Crystal, Theory, Remark, Predicted Tauc-plot optical bandgap [eV]
amorphous aluminum yttrium lanthanum oxide (Al0.57Y0.27La0.16O1.5), ML-r2SCAN with HSE06's shift, a learned potential made the glass; this method failed a lab check, 5.89
"a-Si-Te-Ge (32 at.% Te and 10 at.% Ge, balance Si)", ML-r2SCAN with HSE06's shift, a learned potential made the glass; this method failed a lab check, 0.91
"a-Se-Sb-Al (25 at.% Sb and 6 at.% Al, balance Se)", ML-r2SCAN with HSE06's shift, a learned potential made the glass; this method failed a lab check, 1.27
amorphous germanium calcium oxide (Ge0.9Ca0.1O1.9), ML-r2SCAN with HSE06's shift, a learned potential made the glass; this method failed a lab check, 4.54
"a-Te-Se-Si (19 at.% Se and 6 at.% Si, balance Te)", ML-r2SCAN with HSE06's shift, a learned potential made the glass; this method failed a lab check, 0.63
"amorphous hafnium aluminum phosphorus oxide (Al/(Hf+Al+P) = 0.31, P/(Hf+Al+P) = 0.18)", ML-r2SCAN with HSE06's shift, a learned potential made the glass; this method failed a lab check, 5.88
"amorphous aluminum hafnium titanium oxide (Hf/(Al+Hf+Ti) = 0.28, Ti/(Al+Hf+Ti) = 0.27)", ML-r2SCAN with HSE06's shift, a learned potential made the glass; this method failed a lab check, 4.33
"a-SiLaON (35.5 at.% Si, 3.1 at.% La, 33.2 at.% O and 28.3 at.% N)", ML-r2SCAN with HSE06's shift, a learned potential made the glass; this method failed a lab check, 5.06
"a-Se-Sb-Ga-S (22 at.% Sb, 11 at.% Ga and 8 at.% S, balance Se)", ML-r2SCAN with HSE06's shift, a learned potential made the glass; this method failed a lab check, 1.30
amorphous Si59Ge41 oxynitride with 21% N, ML-r2SCAN with HSE06's shift, a learned potential made the glass; this method failed a lab check, 4.58
"a-Se-Ge-Sb (39 at.% Ge and 19 at.% Sb, balance Se)", ML-r2SCAN with HSE06's shift, a learned potential made the glass; this method failed a lab check, 0.61
"amorphous germanium gallium tungsten indium oxide (Ga/(Ge+Ga+W+In) = 0.3, W/(Ge+Ga+W+In) = 0.25, In/(Ge+Ga+W+In) = 0.08)", ML-r2SCAN with HSE06's shift, a learned potential made the glass; this method failed a lab check, 4.33
"a-LaAlHfON (22.8 at.% La, 14.6 at.% Al, 5.6 at.% Hf, 36.5 at.% O and 20.5 at.% N)", ML-r2SCAN with HSE06's shift, a learned potential made the glass; this method failed a lab check, 3.49
amorphous Ge65Al35 oxide, ML-r2SCAN with HSE06's shift, a learned potential made the glass; this method failed a lab check, 4.51
amorphous Si59B31Ge10 oxynitride with 52% N, ML-r2SCAN with HSE06's shift, a learned potential made the glass; this method failed a lab check, 4.59
"a-Ge-Se-S-P (32 at.% Se, 18 at.% S and 9 at.% P, balance Ge)", ML-r2SCAN with HSE06's shift, a learned potential made the glass; this method failed a lab check, 1.08
"a-SiBSrON (33.2 at.% Si, 2.2 at.% B, 1.1 at.% Sr, 48.9 at.% O and 14.6 at.% N)", ML-r2SCAN with HSE06's shift, a learned potential made the glass; this method failed a lab check, 5.64
amorphous Si84Ni16 oxide, ML-r2SCAN with HSE06's shift, a learned potential made the glass; this method failed a lab check, 5.65
"a-HfLuAlON (20 at.% Hf, 15.2 at.% Lu, 4.8 at.% Al, 40.2 at.% O and 19.8 at.% N)", ML-r2SCAN with HSE06's shift, a learned potential made the glass; this method failed a lab check, 3.69
amorphous titanium silicon oxide (Ti0.67Si0.33O2), ML-r2SCAN with HSE06's shift, a learned potential made the glass; this method failed a lab check, 4.29
amorphous titanium lead tantalum oxide (Ti0.77Pb0.13Ta0.1O1.92), ML-r2SCAN with HSE06's shift, a learned potential made the glass; this method failed a lab check, 3.85
amorphous Zr50Al31Nb19 oxide, ML-r2SCAN with HSE06's shift, a learned potential made the glass; this method failed a lab check, 4.49
"a-TaMgON (27.1 at.% Ta, 5.6 at.% Mg, 55.2 at.% O and 12.1 at.% N)", ML-r2SCAN with HSE06's shift, a learned potential made the glass; this method failed a lab check, 3.84
"a-Ge-Si (8 at.% Si, balance Ge)", ML-r2SCAN with HSE06's shift, a learned potential made the glass; this method failed a lab check, 0.55
amorphous aluminum hafnium oxide (Al0.96Hf0.04O1.52), ML-r2SCAN with HSE06's shift, a learned potential made the glass; this method failed a lab check, 5.77
"a-SiYON (33.2 at.% Si, 8.3 at.% Y, 17.5 at.% O and 40.9 at.% N)", ML-r2SCAN with HSE06's shift, a learned potential made the glass; this method failed a lab check, 4.44
"amorphous aluminum boron silicon oxide (B/(Al+B+Si) = 0.4, Si/(Al+B+Si) = 0.19)", ML-r2SCAN with HSE06's shift, a learned potential made the glass; this method failed a lab check, 6.82
"a-SiCaMgON (29.6 at.% Si, 7.4 at.% Ca, 6.5 at.% Mg, 23.2 at.% O and 33.3 at.% N)", ML-r2SCAN with HSE06's shift, a learned potential made the glass; this method failed a lab check, 4.88
"a-AlBON (25.7 at.% Al, 18.6 at.% B, 34.6 at.% O and 21.2 at.% N)", ML-r2SCAN with HSE06's shift, a learned potential made the glass; this method failed a lab check, 5.09
"amorphous lead hafnium silicon oxide (Hf/(Pb+Hf+Si) = 0.35, Si/(Pb+Hf+Si) = 0.26)", ML-r2SCAN with HSE06's shift, a learned potential made the glass; this method failed a lab check, 3.79
amorphous calcium tantalum oxide (Ta/(Ca+Ta) = 0.33), ML-r2SCAN with HSE06's shift, a learned potential made the glass; this method failed a lab check, 5.19
amorphous Nb oxide, ML-r2SCAN with HSE06's shift, a learned potential made the glass; this method failed a lab check, 4.12